These calculated values have been blurred a little, so none is exact

Zr-site Re with an adjacent Zr vacancy in ZrN (space group Fm-3m) (rock-salt) was studied in approximate r2SCAN (remark: The lowest form has the vacancy as far from the guest as the definition allows, so they may repel, and be kept together only by the definition), where its migration barrier (in all three dimensions) equals 3.41 eV.
Within approximate r2SCAN, O-site N with an adjacent O vacancy [-1] in HfSiO4 (space group I41/amd) (zircon-type) (remark: At the highest saddle the closed shell isn't the lowest electronic state) is found to have a migration barrier (along [0 1 0]) of 4.17 eV.
Interstitial H diffusion in YOF (space group R-3m) (rhombohedral, charge -1) was studied in approximate r2SCAN, where its energy barrier for diffusion (excluding formation) (in all three dimensions) equals 1.18 eV.